Estimated by a model fitted to DFT

crystal	method	remark	work of separation [J/m²]
cubic AgCl (100) on top of cubic MnSe (100)	estimated r2SCAN+rVV10	-	1
trigonal Sb₂Te (0001) on top of rhombohedral KErTe₂ (0001)	estimated r2SCAN+rVV10	this method failed a lab check: work of separation	0.26
anti-ThCr2Si2-type La₂BiO₂ (101) on top of rhombohedral RbHoS₂ (101̄1)	estimated r2SCAN+rVV10	this method failed a lab check: work of separation	1.05
rhombohedral Bi (0001) on top of orthorhombic ZrGeTe₄ (010)	estimated r2SCAN+rVV10	this method failed a lab check: work of separation	0.25